## ZnAg4Ca5 in P4/mmm
ML-r2SCAN results
real part of the dielectric function at 633 nm: -7.0

## Bi2Sn3Mg2 in C2/m
ML-r²SCAN+rVV10 results
real part of the dielectric function at 633 nm: -13.0

## Lu12U8B9Ir6C20 in Cmcm
ML-r2SCAN results
real part of the dielectric function at 633 nm: 5.9

## Sc2Os2La in I4/mmm
ML-r2SCAN results
real part of the dielectric function at 633 nm: 4.2

## MgAgHg in Imma
ML-r2SCAN results
real part of the dielectric function at 633 nm: -17.1

## BiPt4La2Sb3 in P-4m2
ML-r2SCAN results
real part of the dielectric function at 633 nm: 2.3

## Ga3ScYSr in P4mm
ML-r2SCAN results
real part of the dielectric function at 633 nm: -2.4

## ZnCoZr2 in P21/m
ML-r2SCAN results
real part of the dielectric function at 633 nm: 1.2

## Au3AgV8C4 in P63/mmc
ML-r2SCAN results
real part of the dielectric function at 633 nm: -4.7

## AgTi3Se3 in R-3
ML-r2SCAN results
real part of the dielectric function at 633 nm: 2.6

## GaRuAu2 in F-43m
ML-r2SCAN results
real part of the dielectric function at 633 nm: -1.3

## Mg4Pd3RhBa2 in P-4m2
ML-r²SCAN+rVV10 results
real part of the dielectric function at 633 nm: -7.0

## PdGeAs4 in P21/c
ML-r2SCAN results
real part of the dielectric function at 633 nm: 7.8

## RhZn12Mg3YLa in P4/mmm
ML-r2SCAN results
real part of the dielectric function at 633 nm: -13.0

## Al12Zn5Ca2 in R-3m
ML-r2SCAN results
real part of the dielectric function at 633 nm: -27.0

## NiAs2Cu in P4/mmm
ML-r2SCAN results
real part of the dielectric function at 633 nm: -12.7